These calculated values have been blurred a little, so none is exact

We ran approximate r²SCAN on ruthenium interstitial migration in polar orthorhombic HfO2 (charge state +2) and found that its migration barrier Em in the [0 0 1] direction is 3.34 eV.